Estimated by a model fitted to DFT

- Zr₂InN(101̄0)/HfB₂(101̄1) stack: estimated r²SCAN+rVV10 ideal work of separation 1.95 J m⁻²
- SrRuO₃(010)/SiS₂(110) stack: estimated r²SCAN+rVV10 (remark: this method failed a lab check: work of separation) ideal work of separation 0.52 J m⁻²
- Si(111)/cubic ZnS(111)A stack: estimated r²SCAN+rVV10 ideal work of separation 1.47 J m⁻²
- Pd(110)/Cu₃TaS₄(110) stack: estimated r²SCAN+rVV10 (remark: this method failed a lab check: work of separation) ideal work of separation 2.07 J m⁻²
- Ni(001) coating on NiGe(210): estimated r²SCAN+rVV10 (remark: this method has passed no lab check, and failed one on pairs that react) ideal work of separation 3.32 J m⁻²
- P6/mmm YB2(10-10) on Pbam Y4C5(110): estimated r²SCAN+rVV10 ideal work of separation 3.58 J m⁻²
- WSi₂(110)/ZrRu(100) stack: estimated r²SCAN+rVV10 ideal work of separation 4.81 J m⁻²
- Pmmn Cu3Sn(001) on P-6m2 LiPd(10-10): estimated r²SCAN+rVV10 ideal work of separation 2.95 J m⁻²
- Pm-3m MgAu(100) on P4/nmm SrHBr(001): estimated r²SCAN+rVV10 (remark: this method failed a lab check: work of separation) ideal work of separation 0.34 J m⁻²
- Ru₅Si₃(110)/InS(100) stack: estimated r²SCAN+rVV10 (remark: this method failed a lab check: work of separation) ideal work of separation 2.05 J m⁻²
- NaBr(110)/BeTe(110) stack: estimated r²SCAN+rVV10 ideal work of separation 0.58 J m⁻²
- Ti₅Se₄(100)/Gd₃Ga₅O₁₂(110) stack: estimated r²SCAN+rVV10 (remark: this method failed a lab check: work of separation) ideal work of separation 1.33 J m⁻²